Machine-learning estimates for real and hypothetical materials (not first-principles results).

an ML model of a dielectric-dependent hybrid with spin–orbit coupling gives CaZrO3/K0.5Ag0.5Ta0.75Sb0.25O3 on BiAl0.75Sc0.25O3(001) (remark: this method failed a lab check) a band offset VBM(CaZrO$_{3}$) − VBM(K$_{0.5}$Ag$_{0.5}$Ta$_{0.75}$Sb$_{0.25}$O$_{3}$) of -0.45 eV. an ML model of a dielectric-dependent hybrid with spin–orbit coupling gives the β-(Al$_{0.25}$In$_{0.75}$)$_{2}$O$_{3}$–β-(Al$_{0.75}$In$_{0.25}$)$_{2}$O$_{3}$ heterointerface, pseudomorphic on β-Ga$_{2}$O$_{3}$(010) (remark: this method failed a lab check) a band offset VBM(β-Al$_{0.5}$In$_{1.5}$O$_{3}$) − VBM(β-Al$_{1.5}$In$_{0.5}$O$_{3}$) of 0.51 eV.